This document contains no calculations or measurements, only machine-learned estimates of what each named method would give. Some random noise has been added.

For the interface between Cu(111) and N-terminated TaN(10-12) (tungsten carbide structure) containing 9.7e14 atoms/cm² of O (remark: not checked against measurements), the ML-estimated r2SCAN separation energy per unit area (after relaxation, impurity kept on the side that minimizes the energy) is about 0.49 J m⁻².
Going by ML-estimated r2SCAN, the interface segregation energy for substitutional Si on the Ge site placed at the a-TiO2-on-Ge(001) interface (remark: an idealized interface; a learned potential made the glass) should be -1.77 eV.
The binding energy of the added interstitial that ML-estimated HSE06 assigns to interstitial vanadium bound to a vacant site bordered by two Sb in substitutional positions in α-Ge (remark: all defects neutral) is 2.3 eV.
Within the ML-estimated r2SCAN approximation, the interfacial dopant segregation energy for a single W interstitial at the interface between Nb3Ge and SiGe(110) (remark: an idealized interface) takes the value -2.35 eV.
When Cu at an interstitial site located at the Si(001)/a-Al0.6Ti0.4O1.7 boundary (remark: an idealized interface; a learned potential made the glass) is treated with ML-estimated r2SCAN, the dopant segregation energy (positive if the dopant prefers the semiconductor interior to every interface site) is -0.3 eV.
